1. La2Sn5/Ge(111): ML-DFT (r2SCAN) interfacial energy γ 0.13 J/m2
2. α-FeSi2/AlGaN2(000-1): ML-DFT (r2SCAN) interfacial energy γ 0.81 J/m2